Rough figures, taken from calculations and perturbed at random

## monoclinic gallium oxide, Fe replacing Ga next to F replacing O (FeGa–FO)
approximate HSE06 hybrid DFT results
transition level ε(+/2+) measured from the VBM: 0.36 eV